LiAlTe2 (I-42d), Si on Al's site by ML-DD-RSH-CAM (remark: further charges may be stable) -> trap level Et − Ev (1+/0) 2.25 eV
ZnPb2O3 (C2/c), oxygen vacancy by ML-DD-RSH-CAM (remark: further charges may be stable) -> trap level Et − Ev (1+/0) 1.93 eV
PbTe (Fm-3m), lead-site lanthanum by ML-DD-RSH-CAM (remark: further charges may be stable) -> trap level Et − Ev (1+/0) 1.05 eV
AgCuS (Pnma), copper-site magnesium by ML-HSE06 (remark: further charges may be stable) -> trap level Et − Ev (1+/0) 1.17 eV
Ba2InNbO6 (Fm-3m), W on Nb's site by ML-HSE06 (remark: further charges may be stable) -> trap level Et − Ev (1+/0) 3.91 eV
SrHfO3 (Pnma), N on O's site by ML-r2SCAN with HSE06 band edges (remark: further charges may be stable) -> trap level Et − Ev (1+/0) 1.78 eV
Bi2TeSe2 (R3m), selenium-site antimony by ML-r2SCAN+rVV10 with HSE06 band edges (remark: further charges may be stable) -> trap level Et − Ev (1+/0) 0.24 eV
LaOF (P4/nmm), lanthanum-site cobalt by ML-DD-RSH-CAM (remark: further charges may be stable) -> trap level Et − Ev (1+/0) 1.80 eV
ZnGa2O4 (Imma), F on O's site by ML-HSE06 (remark: further charges may be stable) -> trap level Et − Ev (1+/0) 3.38 eV
NiO2 (P-3m1), nickel-site vanadium by ML-HSE06 (remark: further charges may be stable) -> trap level Et − Ev (1+/0) 1.30 eV
Cu2CdGeTe2Se2 (Fmm2), lithium in an interstitial position by ML-HSE06 (remark: further charges may be stable) -> trap level Et − Ev (1+/0) 0.60 eV
MnGe4Se5 (I4), N on Se's site by ML-HSE06 (remark: further charges may be stable) -> trap level Et − Ev (1+/0) 0.01 eV
TeSnS3 (Pnma), F on Te's site by ML-HSE06 (remark: further charges may be stable) -> trap level Et − Ev (1+/0) 0.42 eV
TiGeO4 (Pmmm), titanium self-interstitial by ML-HSE06 (remark: further charges may be stable) -> trap level Et − Ev (1+/0) 3.03 eV
Y4C7 (P2_1/c), carbon-site phosphorus by ML-r2SCAN with HSE06 band edges (remark: further charges may be stable) -> trap level Et − Ev (1+/0) 0.74 eV
GaAlTe2 (P-6m2), P on Te's site by ML-HSE06 (remark: further charges may be stable) -> trap level Et − Ev (1+/0) 0.01 eV